Crystal	Symmetry	Method	DOS effective mass m_d* of the conduction band [mₑ]
C6H18Cl2S2O2	P-1	ML-r²SCAN+rVV10	3
CsSn2PuO6	P21/c	ML-r2SCAN meta-GGA	0.5
C2HN3SnS	Pm	ML-r²SCAN+rVV10	2.1
AlMnO5Zr	P-1	ML-r²SCAN+U	5
Br6NaRbTe	P312	ML-r²SCAN+rVV10	3
CoF5Mg	Immm	ML-r²SCAN+U	27
CrPSe3S	C2/m	ML-r²SCAN+rVV10	1.1
LiBi3Ge2O9	P-3m1	ML-r²SCAN+U	0.8
RbAgSe3	C2/c	ML-r²SCAN+rVV10	1.0
Na2Ge4PdPt2Se14	P4/mmm	ML-r²SCAN+rVV10	1.0
AsCdO4Rb	P21/m	ML-r2SCAN meta-GGA	0.4
Ba3PtZrS6	Cc	ML-r2SCAN meta-GGA	3
C15H17YO2S	P-1	ML-r²SCAN+rVV10	6
Cu2GeS4Sr	I-42m	ML-r2SCAN meta-GGA	0.4
BiF6GaMgSrZn	P1	ML-r2SCAN meta-GGA	0.8
As6FeO24Sb2Ti3	P1	ML-r²SCAN+U	9
H4N2O	P21/c	ML-r²SCAN+rVV10	1.0
SmBiW2Se9	Pnma	ML-r2SCAN meta-GGA	2.2
Bi2O6RuSr	R3	ML-r2SCAN meta-GGA	9
C12H8IN8NiO4	C2/c	ML-r²SCAN+rVV10	10
NNa3O3Te	Pmn21	ML-r2SCAN meta-GGA	0.6
CoGeSe3	R-3	ML-r²SCAN+rVV10	1.9
AgBr6PtRb	P312	ML-r²SCAN+rVV10	8
Sr2YAgSe4	P2/m	ML-r²SCAN+rVV10	0.6